Learned estimates of DFT results for known or invented materials (not simulated directly).

1. hexagonal Zn(0001) deposited on trigonal GaPO$_4$(10$\bar{1}$0): ML-r2SCAN+rVV10 with HSE06 band edges (remark: this method failed a lab check) n-type Schottky barrier height 0.7 eV
2. AlB2-type ThNi$_2$(10$\bar{1}$0) deposited on monoclinic Al$_2$O$_3$(100): ML-r2SCAN+rVV10 with HSE06 band edges (remark: this method failed a lab check) n-type Schottky barrier height 2.2 eV
3. fcc Pd(100) deposited on cubic RbBr(100): ML-r2SCAN+rVV10 with HSE06 band edges (remark: this method failed a lab check) n-type Schottky barrier height 1.8 eV
4. cubic LaSe(100) deposited on rhombohedral Sb$_2$Te$_3$(0001): ML-r2SCAN+rVV10 with HSE06 band edges (remark: this method failed a lab check) n-type Schottky barrier height -0.4 eV
5. face-centered cubic Ag(100) deposited on trirutile ZnSb$_2$O$_6$(101): ML-r2SCAN+rVV10 with HSE06 band edges (remark: this method failed a lab check) n-type Schottky barrier height 0.0 eV
6. tetragonal MnIr(110) deposited on tetragonal PbTiO$_3$(210): ML-r2SCAN+rVV10 with HSE06 band edges (remark: this method failed a lab check) n-type Schottky barrier height 0.8 eV
7. hexagonal SrAg$_5$(0001) deposited on cubic GaAs(111)B, lattice match 3: ML-r2SCAN+rVV10 with HSE06 band edges (remark: this method failed a lab check) n-type Schottky barrier height 0.8 eV
8. P63/mmc Os(0001) on F-43m GaSb(111)A, fit 3: ML-r2SCAN+rVV10 with HSE06 band edges (remark: this method failed a lab check) n-type Schottky barrier height 0.5 eV
9. cubic PtAl(110) deposited on wurtz-stannite AgCd$_2$GaS$_4$(100): ML-r2SCAN+rVV10 with HSE06 band edges (remark: this method failed a lab check) n-type Schottky barrier height 0.7 eV
10. Pmmn RuB2(100) on P3221 SiO2(10-10), fit 4: ML-r2SCAN+rVV10 with HSE06 band edges (remark: this method failed a lab check) n-type Schottky barrier height 3.6 eV
11. β′-TaRu(101) deposited on orthorhombic P(010): ML-r2SCAN+rVV10 with HSE06 band edges (remark: this method failed a lab check) n-type Schottky barrier height 0.3 eV
12. marcasite-type CuSe$_2$(010) deposited on anti-Ruddlesden–Popper Ca$_4$Bi$_2$O(001), lattice match 2: ML-r2SCAN+rVV10 with HSE06 band edges (remark: this method failed a lab check) n-type Schottky barrier height 1.3 eV
13. tetragonal TaP(001) deposited on monoclinic HfO$_2$(11$\bar{1}$): ML-r2SCAN+rVV10 with HSE06 band edges (remark: this method failed a lab check) n-type Schottky barrier height 1.4 eV
14. P63/mmc AuSn(0001) on P4mm PbTiO3(100): ML-r2SCAN+rVV10 with HSE06 band edges (remark: this method failed a lab check) n-type Schottky barrier height 0.6 eV
15. Im-3m Mo(110) on Fm-3m PbS(100): ML-r2SCAN+rVV10 with HSE06 band edges (remark: this method failed a lab check) n-type Schottky barrier height 0.0 eV
16. β-Mo$_2$N(001) deposited on cubic BN(100), lattice match 2: ML-r2SCAN+rVV10 with HSE06 band edges (remark: this method failed a lab check) n-type Schottky barrier height 3.2 eV
17. P4/mmm FePt(100) on P4/nmm Ba2OTe(001): ML-r2SCAN+rVV10 with HSE06 band edges (remark: this method failed a lab check) n-type Schottky barrier height 0.4 eV
18. Fm-3m Pb(111) on P63mc BeO(10-10): ML-r2SCAN+rVV10 with HSE06 band edges (remark: this method failed a lab check) n-type Schottky barrier height 4.7 eV
19. fcc Au(100) deposited on cubic GaSb(111)B, lattice match 4: ML-r2SCAN+rVV10 with HSE06 band edges (remark: this method failed a lab check) n-type Schottky barrier height 0.6 eV
20. P63/mmc Ti3SiC2(0001) on I-4 ZnIn2Se4(100): ML-r2SCAN+rVV10 with HSE06 band edges (remark: this method failed a lab check) n-type Schottky barrier height 0.6 eV
21. fcc Pb(100) deposited on trigonal CaZn$_2$As$_2$(0001): ML-r2SCAN+rVV10 with HSE06 band edges (remark: this method failed a lab check) n-type Schottky barrier height 1.0 eV
22. cubic Mo$_3$Ge(100) deposited on cubic SiGe(110): ML-r2SCAN+rVV10 with HSE06 band edges (remark: this method failed a lab check) n-type Schottky barrier height 0.8 eV
23. hexagonal LaCu$_2$(10$\bar{1}$1) deposited on monoclinic Nb$_2$O$_5$(100): ML-r2SCAN+rVV10 with HSE06 band edges (remark: this method failed a lab check) n-type Schottky barrier height 0.2 eV
24. B2 TiRe(100) deposited on orthorhombic Sr$_2$Sn(100): ML-r2SCAN+rVV10 with HSE06 band edges (remark: this method failed a lab check) n-type Schottky barrier height 0.1 eV